Values estimated by a neural network for possibly hypothetical materials (not first-principles results).

We ran ML-r2SCAN on orthorhombic InKCs2Sb2 (Ibam) and found that its formation energy is -0.63 eV/atom.
When monoclinic CdSbSe2Cl (P2/m) is calculated with ML-HSE06+D3, the formation energy is -0.65 eV/atom.
We ran ML-r2SCAN+rVV10 on hexagonal Am2O2S (P63/mmc) and found that its formation energy is -2.98 eV/atom.
When Dy12Ge2Te9Se2S12 (C2/m) is calculated with ML-r2SCAN+rVV10, the formation energy is -1.80 eV/atom.
When hexagonal TiHf7Si2Ge6 (P-6m2) is calculated with ML-r2SCAN, the formation energy is -0.72 eV/atom.
We ran ML-r2SCAN on orthorhombic Nb12Al3SbAu6 (Pmmm) and found that its formation energy is -0.26 eV/atom.
We ran ML-PBEsol on tetragonal InHf3La8TeSe4 (P4/mmm) and found that its formation energy is -1.13 eV/atom.
We ran ML-r2SCAN+rVV10 on Cd2Si2AsP3 (C2) and found that its formation energy is -0.26 eV/atom.